Estimates, from a fitted model

For each compound: ML-estimated enthalpy of formation [eV/atom]; ML-estimated Debye temperature θ_D [K]
Bi3 Br10 Tl1 is -0.75, 110
Ba1 Cr1 S4 is -1.20, 220
SmInBiBr3Cl6 is -1.52, 150
Ag2 Fe1 Ge1 S4 is -0.42, 240
Mn3 O8 Sr2 is -2.42, 470
Ba1 N2 Zn2 is -0.46, 360
Sn24 Y5 is -0.38, 200
Al4 Hf1 Ta1 is -0.41, 430
Re1 Sb1 is 0.07, 250
Cl1 O3 (No. 2) is -0.13, 210
Hf1 I2 is -0.90, 150
CuI2 is -0.23, 130
Cd2 Dy1 is -0.38, 220
As1 Nb2 Se10 (No. 18) is -0.48, 170
Al3Co (Fm-3m) is -0.40, 550
As2S2O11 is -1.39, 480